ML estimates (not simulated directly):

formula & space group & method & birefringence (λ = 589 nm) \\
\hline
Cl4 In3 K1 & No. 7 & ML-r2SCAN+rVV10 shifted to the HSE06 gap & 0.27 \\
F40 La1 Mn8 Tc7 & No. 62 & ML-r2SCAN+U shifted to the HSE06 gap & 0.036 \\
TeS3O9 & Cc & ML-r2SCAN shifted to the HSE06 gap & 0.126 \\
Ge4 H2 Mn3 O16 Pb2 & No. 14 & ML-r2SCAN+U shifted to the HSE06 gap & 0.036 \\
F1 I3 Pb2 & No. 12 & ML-r2SCAN+rVV10 shifted to the HSE06 gap & 0.182 \\
Ca1 F8 Zn2 & No. 2 & ML-r2SCAN+rVV10 shifted to the HSE06 gap & 1.51 \\
Ba1 Be1 H11 K5 Mg1 & No. 2 & ML-r2SCAN shifted to the HSE06 gap & 0.0154 \\
Br9 Cs3 V2 & No. 194 & ML-r2SCAN+U+rVV10 shifted to the HSE06 gap & 0.030 \\